These calculated values have been blurred a little, so none is exact

monoclinic HfO2, complex of Sn replacing a Hf atom and Sn substituting for Hf by approximate HSE06 => binding energy (positive if they attract) (between neutral defects) 0.12 eV
α-Al2O3, nearest-neighbor pair of a N atom occupying an O site and a Ge_Al substitution by approximate HSE06 => association energy for Ge_Al(+1) + N_O(+1) → Ge_Al–N_O(+2) 0.11 eV
wurtzite GaN (P63mc), substitutional C on the N sublattice next to interstitial Li by approximate HSE06 => binding energy (Fermi level at mid-gap) 1.15 eV
4H-SiC, one B atom in place of a host C atom next to substitutional Sc on the Si site by approximate HSE06 (remark: B_C–Sc_Si(+3) can rearrange into a lower defect; B_C–Sc_Si(+3) has rearranged away from the named sites; B_C–Sc_Si can rearrange into a lower defect) => complex binding energy, B_C(+1) + Sc_Si(0) + 2 h⁺ → B_C–Sc_Si(+3) 1.87 eV
C (Fd-3m), nearest-neighbor pair of a V_C vacancy and a S_C substitution by approximate HSE06 => binding energy (positive if they attract) (S_C(+1) + v_C(-1) → S_C–v_C(0)) 8.93 eV